Surrogate-model predictions

formula, symmetry, case, method, result
3C-SiC, -, Cl_{C}-Cl_{i} complex, estimated HSE06, "pair binding energy ((Cl_{C}–Cl_{i})^{0} from Cl_{C}^{+1} + Cl_{i}^{-1}, energy cost of separating the pair) 1.6 eV"
HfO2, Pca21, Hf on O's site next to Lu on Hf's site, estimated HSE06, "pair binding energy ((Hf_{O}–Lu_{Hf})^{+3} from Hf_{O}^{+4} + Lu_{Hf}^{-1}, energy cost of separating the pair) 1.1 eV"